a-Sc0.7Si0.3O0.66N0.66/tungsten disulfide monolayer / ML-r²SCAN with hybrid band edges (remark: a learned potential made the glass; this method failed a lab check) / conduction-band offset ΔEc (Sc0.7Si0.3O0.66N0.66 relative to WS2): 1.74 eV